Estimated by a model fitted to DFT

estimated HSE06 gives the Sn_Ga-Co_i complex in β-Ga2O3 (space group C2/m) (remark: shallow levels aren't counted) a ε(+2/0) − E_V of 4.13 eV.
ML-estimated HSE06 gives a complex of Fe substituting for Hf and substitutional Ta on the Hf sublattice in monoclinic HfO2 (remark: shallow levels aren't counted) a ε(-1/-2) referenced to the valence band edge of 5.04 eV.
ML-estimated HSE06 gives As in place of one S atom paired with a Ta atom occupying a W site in bulk 2H-WS2 (remark: shallow levels aren't counted) a transition level above valence band (0/-1) of 0.36 eV.
ML-HSE06 predicts that the As_Zr-N_O complex in monoclinic ZrO2 (space group P21/c) (remark: shallow levels aren't counted) has a 0/-2 charge-state transition energy above the VBM of 3.66 eV.
estimated HSE06 predicts that the C_Ce-Li_Ce complex in ceria (CeO2) (remark: shallow levels aren't counted) has a +1/0 level relative to the VBM of 0.96 eV.
ML-predicted HSE06 gives the Fe_Zn-Zn_i pair in wurtzite ZnO (space group P63mc) (remark: shallow levels aren't counted) an energy of the +3/+2 transition above the valence band top of 0.36 eV.
ML-HSE06 predicts that C on the N sublattice and Ca occupying one B site on neighbouring sites in cubic BN (remark: shallow levels aren't counted) has a E(+2/+1) − E_VBM of 0.55 eV.
surrogate HSE06 predicts that substitutional Cl on the S sublattice paired with K in place of one Mo atom in bulk 2H-MoS2 (remark: shallow levels aren't counted) has a thermodynamic 0/-1 level above the valence band of 0.45 eV.